Machine-learning estimates, not calculations

Within ML-predicted r2SCAN+rVV10, a PrCd(100) (Pm$\bar{3}$m)/LuRh$_2$(111) (Fd$\bar{3}$m) stack is found to have a work of separation of 3.69 J/m².
Within ML-predicted r2SCAN+rVV10, a Hf$_5$Te$_4$(110) (I4/m)/Ni$_3$C(11$\bar{2}$3) (R$\bar{3}$c) stack is found to have a work of separation of 2.36 J/m².
Pm-3m YPt3(110) on C2/m Pt3Si(10-1) was studied in ML-predicted r2SCAN+rVV10, where its work of separation equals 3.82 J/m².
Zn(0001) on CaCO3(10−14) (calcite structure) was studied in ML-predicted r2SCAN+rVV10 (remark: this method failed a lab check: a work of adhesion's change between two substrates), where its work of separation equals 0.41 J/m².
Within ML-predicted r2SCAN+rVV10, a Hf$_2$Ge(101) (I4/mcm)/YAg(110) (Pm$\bar{3}$m) stack is found to have a work of separation of 2.37 J/m².
Within ML-predicted r2SCAN+rVV10, a Te$_2$O$_5$(001) (P2$_1$)/SrSb$_2$O$_6$(10$\bar{1}$1) (P$\bar{3}$1m) stack is found to have a work of separation of 0.94 J/m².
a film of Ta(110) on CeO$_2$(110) was studied in ML-predicted r2SCAN+rVV10 (remark: this method failed a lab check: a work of adhesion's change between two substrates), where its work of separation equals 3.02 J/m².
Within ML-predicted r2SCAN+rVV10, a PtTe(0001) (R$\bar{3}$m)/BaCu$_2$S$_2$(101) (Pnma) stack (remark: this method failed a lab check: work of separation) is found to have a work of separation of 0.64 J/m².
Within ML-predicted r2SCAN+rVV10, a CoSn(20$\bar{2}$1) (P6/mmm)/Rh(110) (Fm$\bar{3}$m) stack is found to have a work of separation of 3.54 J/m².
Fd-3m MgCu2(110) on I-43d Cu15Si4(110) was studied in ML-predicted r2SCAN+rVV10, where its work of separation equals 3.28 J/m².
Within ML-predicted r2SCAN+rVV10, P63/mmc NiSb(10-10) on P63/mmc Ru(10-10) is found to have a work of separation of 2.73 J/m².
Within ML-predicted r2SCAN+rVV10, a Zr$_5$Te$_4$(110) (I4/m)/Cu(100) (Fm$\bar{3}$m) stack is found to have a work of separation of 1.7 J/m².